Values estimated by a neural network for possibly hypothetical materials (not first-principles results):

Ta₃Ru₈Al₃Sn₂ (space group R-3m); ML-r2SCAN+rVV10; estimated band gap 0.0 eV
TcGa₃₁Au₇Bi₁₆AsTe₈ (space group Cm); ML-r2SCAN+rVV10; estimated band gap 0.0 eV
La₄Mg₇Ge₆ (space group C2/m); ML-r2SCAN; estimated band gap 0.0 eV
Cs₂CuMoS₄ (space group P-1); ML-r2SCAN+rVV10; estimated band gap 0.3 eV
Li₄Th₂Mg₆SiS₁₀ (space group P2); ML-r2SCAN; estimated band gap 0.8 eV
Ca₆Cu₂Si₇ (space group C2/m); ML-r2SCAN; estimated band gap 0.0 eV
W₃PtPd₃ (space group Cmcm); ML-r2SCAN; estimated band gap 0.0 eV
BaAu₄Si₃ (space group I-42m); ML-r2SCAN+rVV10; estimated band gap 0.0 eV
Ba₄Mg₃Ga₆Pd₃Pt₄ (space group P-6m2); ML-r2SCAN; estimated band gap 0.0 eV
Os4GeSi7 (space group Cc); ML-r2SCAN; estimated band gap 0.8 eV
C₆H₆CdN₈O₄ (space group C2/c); ML-r2SCAN+rVV10; estimated band gap 4.2 eV
CsMnIO₆ (space group P312); ML-r2SCAN; estimated band gap 2.5 eV